Estimated by a model fitted to DFT

Calculations on a Mo$_3$Al$_2$C(110)/aluminum fluoride (10$\bar{1}$4) junction with ML-r2SCAN+rVV10 (remark: this method failed a lab check: work of separation) yield a W$_{sep}$ of 1.07 J m-2.